trigonal Hg2SrBaO2S2 in P3m1, no. 156
functional: ML-r2SCAN shifted to the HSE06 gap
nc(589 nm): 2.27

ScIn3O6 in P-3m1
functional: ML-DFT-r2SCAN
cohesive energy of the solid: 5.08 eV atom⁻¹

cubic ordered Ba0.25Sr0.75F2 in Pm-3m, no. 221, point defect Sr_{i}, in the growth limit that most favours this defect
functional: ML-r2SCAN with HSE06 band edges
remark: further charges may be stable
defect formation energy ΔHD,q (q = +2, EF = EV): -7.99 eV

GaAs0.625Sb0.375/GaAs0.75P0.125Sb0.125 on GaAs(001)
functional: ML-HSE06 with spin–orbit coupling
predicted Eg(first layer): 0.86 eV

rhombohedral Zn2Pd7Zr3 in R-3m, no. 166
functional: ML-DFT-r2SCAN
ρ: 9.7 g/cc

orthorhombic RhNa2H5(010) surface in Pnma, no. 62, from the bulk band edges
functional: ML-DFT-r2SCAN
electron affinity: 1.91 eV

tetragonal BiCdSrF in P4/nmm, no. 129
functional: ML-r2SCAN shifted to the HSE06 gap with spin–orbit coupling
optical birefringence at 589 nm: 0.41

tetragonal IrRhO4 in I4_1md, no. 109
functional: ML-DFT-r2SCAN
imaginary part of the dielectric constant due to interband transitions at 0.75 eV: 25.5

C7H8ClN3O4 in Cc
functional: ML-r2SCAN with spin–orbit coupling
spin-orbit-induced spin splitting in the conduction band: 0.0 meV

La2Ag8As in Amm2
functional: ML-DFT-r2SCAN
root-mean-square Fermi velocity: 4.38 ×10⁵ m/s

NaCl-type ErP
functional: ML-DFT-r2SCAN
imaginary part of the dielectric constant due to interband transitions at 0.75 eV: 1.77

tetragonal Zn7CuSr2 in P-4m2, no. 115
functional: ML-DFT-r2SCAN
average interband ε₂ between 800 and 2500 nm: 37.5

SnAg2W2 in R-3, neutral Ag vacancy
functional: ML-DFT-r2SCAN
change in net spin moment caused by a single vacancy: 0.001 μB

Rh2S3 in P-31c
functional: ML-DFT-r2SCAN
real permittivity ε′ at 633 nm: 11.6

AlAsSe in P21
functional: ML-DFT-r2SCAN
predicted derivative of the smallest direct gap with respect to ln V: 0.54 eV

tetragonal Ga2Mg6Sr in P4/mmm, no. 123
functional: ML-DFT-r2SCAN
reflectance at a wavelength of 633 nm: 73.4 %

SiGe (Ge fraction 0.84375)/SiGe (Ge fraction 0.25) interface, coherently strained to (001)-oriented Si
functional: ML-HSE06 with spin–orbit coupling
predicted Eg(first layer): 0.549 eV

tetragonal InMg2AgS4 in I-42m, no. 121, point defect N_{S}, in the growth limit that most favours this defect
functional: ML-r2SCAN with HSE06 band edges
remark: further charges may be stable
defect formation energy ΔHD,q (q = -1, EF = EV): 4.86 eV

monoclinic CuHfTmDy2Nd2O13 in P2/c, no. 13
functional: ML-r2SCAN shifted to the HSE06 gap
long-wavelength birefringence: 0.231

orthorhombic Au2Mg2Pt in Cmc2_1, no. 36
functional: ML-DFT-r2SCAN
root-mean-square Fermi velocity: 8.6 ×10⁵ m/s

trigonal Y8SiTcPd4Ru2 in P3m1, no. 156
functional: ML-DFT-r2SCAN
lowest unscreened intraband plasma energy over electric-field directions: 2.67 eV

Sc3VRu4 in P4/mmm
functional: ML-DFT-r2SCAN
imaginary part of the dielectric constant due to interband transitions at 3 eV: 19.3

tetragonal MgGeSb2 in I-42d, no. 122
functional: ML-r2SCAN+rVV10
vibrational energy at 0 K: 28.8 meV atom⁻¹

monoclinic CrZr6Sr5O20 in C2/m, no. 12
functional: ML-DFT-HSE06
optical anisotropy Δn: 0.075